Surrogate-model predictions

| Formula | Theory | Remark | Work of separation W_sep [J/m²] |
|---|---|---|---|
| TiN(100)/Hf3AlN(021) | ML-predicted r²SCAN+rVV10 | - | 2.7 |
| Co2AlSi2(11-20)/TbN(100) | ML-predicted r²SCAN+rVV10 | this method failed a lab check: work of separation | 1.7 |
| YAg(111)/Cu(110) | ML-predicted r²SCAN+rVV10 | - | 2.7 |
| I4/mmm Sr2ZnN2(001) on Cmc21 Rb2Se3(010) | ML-predicted r²SCAN+rVV10 | - | 0.5 |
| InBi(001)/ZrMo2(100) | ML-predicted r²SCAN+rVV10 | - | 2.5 |
| LaRh2(110)/Sr3BiN(110) | ML-predicted r²SCAN+rVV10 | this method failed a lab check: work of separation | 2 |
| ScB12(110)/Cu2GeTe3(010) | ML-predicted r²SCAN+rVV10 | - | 1.8 |
| P-3m1 PtS2(0001) on Fd-3m Ge(111) | ML-predicted r²SCAN+rVV10 | - | 0.7 |
| SrMnO3(111)/ZnPdF6(01-12) | ML-predicted r²SCAN+rVV10 | - | 1.5 |
| P6/mmm YCu5(0001) on F-43m CdS(100) | ML-predicted r²SCAN+rVV10 | this method failed a lab check: work of separation | 2.3 |
| Mo2C(101)/CaMg2N2(0001) | ML-predicted r²SCAN+rVV10 | this method failed a lab check: work of separation | 2.4 |
| YZn(110)/V3Sn(100) | ML-predicted r²SCAN+rVV10 | - | 2.8 |